Machine-learning estimates, not calculations

At the surrogate r2SCAN level, Mo_int in charge state +3 in AlN (wurtzite) shows a long-range migration barrier of 2.21 eV. At the ML-HSE06 level, O on C's site next to Zn on Si's site in 3C-SiC in F-43m (remark: shallow levels aren't counted) shows a +1/0 level below the conduction band minimum of 2.14 eV. At the surrogate r2SCAN level, substitutional W on the Si sublattice diffusing with a Si vacancy in CoSi2 in Fm-3m (fluorite-type) shows a hopping barrier for long-range diffusion of 2.48 eV. According to ML-HSE06, interstitial In atoms carrying total charge +1 in polar orthorhombic HfO2 has a hopping barrier for long-range diffusion of 1.69 eV. According to ML-estimated HSE06, the Bi_Ge substitutional defect adjacent to the Zn-on-Ge substitution in diamond-cubic Ge in Fd-3m has a binding energy (positive if they attract) (Bi_Ge(+1) + Zn_Ge(-2) → Bi_Ge–Zn_Ge(-1)) of 0.8 eV. According to ML-predicted HSE06, Ge on Si's site next to Mg on Zr's site in zircon-type ZrSiO4 has a binding energy (attraction positive) for Ge_Si(0) + Mg_Zr(0) → Ge_Si–Mg_Zr(0) of 0.19 eV. According to ML-predicted HSE06, Be occupying one C site adjacent to the Be_C substitutional defect in diamond (remark: shallow levels aren't counted) has a -1/-2 level relative to the VBM of 3.22 eV. At the ML-estimated HSE06 level, the F_O substitutional defect and As at a site normally held by O side by side in α-quartz SiO2 shows a binding energy with pair and constituents neutral of 4.18 eV. According to ML-estimated HSE06, a single C atom replacing O next to the Sn_La substitutional defect in hexagonal La2O3 in P-3m1 has a binding energy, neutral complex from neutral partners of 2.76 eV. According to estimated HSE06, nitrogen at an oxygen site next to a rhenium atom occupying a zirconium site in monoclinic ZrO2 has a pair binding energy for a Fermi level at the conduction band's bottom of -0.29 eV. According to estimated HSE06, Cu at a site normally held by Hf in the first coordination shell of one Ag atom in place of a host Zr atom in HfZrO4 in Pc (an ordered alloy) (remark: shallow levels aren't counted) has a -4/-5 transition level relative to the CBM (downward) of 3.13 eV. According to ML-predicted HSE06, a C_i interstitial paired with a Mn interstitial in zinc-blende GaP (remark: shallow levels aren't counted) has a CBM-referenced depth of ε(0/-1) of 0.85 eV. At the ML-HSE06 level, Cl on S's site next to interstitial F in 2H-MoS2 in P63/mmc shows a binding energy (attraction positive) for Cl_S(+1) + F_i(-1) → Cl_S–F_i(0) of 0.73 eV. According to estimated HSE06, the H_i-N_i complex in β-Ga2O3 in C2/m (remark: shallow levels aren't counted) has a +3/+2 level relative to the VBM of 0.88 eV. According to ML-estimated r2SCAN, interstitial W diffusion in GeO2 in P42/mnm (rutile, charge +2) has an activation energy for migration of 1.58 eV. According to estimated HSE06, the nearest-neighbour pair of the Si_Se substitutional defect and the Nb_W substitutional defect in 2H-WSe2 (remark: shallow levels aren't counted) has a transition level above valence band (-1/-2) of 1.13 eV.